Calculated results with some random noise added

At the approximate DFT-HSE06 level, a Mg_Si-Ga_Si pair in 4H-silicon carbide (space group P63mc) shows a (0/−) CTL above the VBM of 1.01 eV.